Rough figures, taken from calculations and perturbed at random

## rock salt MgO, zirconium hopping between interstitial positions, charge state +2, unpaired electrons: 2
approximate HSE06 results
remark: In r2SCAN a form with the displaced host atom further from the guest, or the host further rearranged, lies up to 0.6 eV below the lowest compact form; If the spin changes on the way, to 0 unpaired electrons, the barrier in r2SCAN could be as low as 0.55 eV; If the spin changes on the way, to 0 unpaired electrons, the barrier in HSE06 could be as low as 0.45 eV
E_mig for 3D diffusion: 1.65 eV

## SiO2 (P3221), Sb migration by the interstitial mechanism, α-quartz, charge -1
approximate r²SCAN results
remark: r2SCAN's barrier changed by +0.34 eV from the smaller supercell to the larger, so it may not be converged in the cell's size; The lowest form's or the saddle's largest moves, in the smaller cell and then in HSE06, add up to over 0.8 Å, so HSE06's value is less sure
energy barrier for migration along [0 0 1]: 0.9 eV

## 4H-SiC, tin hopping between interstitial positions, charge state +2
approximate r²SCAN results
E_m in the (0 0 1) plane: 3.3 eV

## α-Al2O3, Ga_Al-C_Al complex
approximate HSE06 results
binding energy of the complex (energy cost of separating the pair) for E_F at midgap: 0.32 eV

## hexagonal GaN, O_N-F_N complex
approximate HSE06 results
binding energy of the complex (energy cost of separating the pair) for neutral defects: 0.27 eV

## beta-Ga2O3, N_O-N_O complex
approximate HSE06 results
binding energy of the complex (energy cost of separating the pair) for (N_O–N_O)⁻² formed from N_O⁻¹ + N_O⁻¹: -0.9 eV

## ordered Hf0.5Zr0.5O2 (Pc), W_Hf-Ga_Hf complex, an ordered alloy
approximate HSE06 results
remark: a level of Ga_Hf–W_Hf may be missing
(0/−1) defect level below the bottom of the conduction band: 1.98 eV

## zinc blende BN, platinum hopping between interstitial positions, charge state 0
approximate r²SCAN results
E_mig for 3D diffusion: 4.48 eV

## m-HfO2, Si_Hf-Lu_Hf complex
approximate HSE06 results
(0/−1) defect level above the top of the valence band: 0.8 eV

## c-Si, F_i-In_Si complex
approximate HSE06 results
binding energy of the complex (energy cost of separating the pair) for E_F at the VBM: 0.2 eV

## w-AlN, Ge_Al-Ca_Al complex
approximate HSE06 results
(0/−2) defect level above the top of the valence band: 5.23 eV

## fluorite-type CaF2, phosphorus hopping between interstitial positions, charge state -1
approximate r²SCAN results
E_m in the (1 1 1) plane: 0.11 eV

## rutile SnO2, H_i-Ga_Sn complex
approximate HSE06 results
binding energy of the complex (energy cost of separating the pair) for (Ga_Sn–H_i)⁰ formed from Ga_Sn⁻¹ + H_i⁺¹: 0.64 eV

## rhombohedral AlLaO3, Hf_Al-Ca_La complex
approximate HSE06 results
(+1/0) defect level above the top of the valence band: 0.19 eV

## C (Fd-3m), Sn_C-S_C complex
approximate HSE06 results
binding energy of the complex (energy cost of separating the pair) for E_F at midgap: -0.53 eV

## zinc blende InP, iron–vacancy pair moving on the indium sublattice, charge state -3, unpaired electrons: 5
approximate r²SCAN results
E_mig for 3D diffusion: 1.7 eV

## beta-Si3N4, Si_N-Hf_Si complex
approximate HSE06 results
(+1/0) defect level above the top of the valence band: 2.82 eV

## zinc-blende ZnS (F-43m), Al on Zn's site next to a vacancy of S
approximate HSE06 results
binding energy of the complex (energy cost of separating the pair) for (Al_Zn–V_S)⁻¹ formed from Al_Zn⁺¹ + V_S⁻²: 0.75 eV

## ZnGaInO4 (P2/m), V_Zn-V_Zn complex, an ordered alloy
approximate HSE06 results
remark: v_Zn–v_Zn(-4) may not be converged; v_Zn–v_Zn can rearrange into a lower defect
binding energy of the complex (energy cost of separating the pair) for (V_Zn–V_Zn)⁻⁴ formed from V_Zn⁻² + V_Zn⁻²: -1 eV

## bixbyite Y2O3, titanium hopping between interstitial positions, charge state +2, unpaired electrons: 2
approximate r²SCAN results
E_mig for 3D diffusion: 1.91 eV

## tetragonal TiSrO3, V_Sr-V_O complex
approximate HSE06 results
remark: sensitive to the host's soft mode; the perfect host can distort, which the reference lacks
binding energy of the complex (energy cost of separating the pair) for (V_O–V_Sr)⁰ formed from V_O⁺² + V_Sr⁻²: 0.28 eV

## 2H-MoS2, O_S-Nb_Mo complex
approximate HSE06 results
binding energy of the complex (energy cost of separating the pair) for neutral defects: 0.68 eV

## TiC (Fm-3m), N migration by the vacancy mechanism, rock-salt, on C's site, paired with a vacancy of C
approximate r²SCAN results
E_mig for 3D diffusion: 3.96 eV

## diamond-cubic Ge (Fd-3m), Al on Ge's site next to a vacancy of Ge
approximate HSE06 results
remark: Al_Ge–v_Ge(-2) may not be converged
binding energy of the complex (energy cost of separating the pair) for neutral defects: 0.67 eV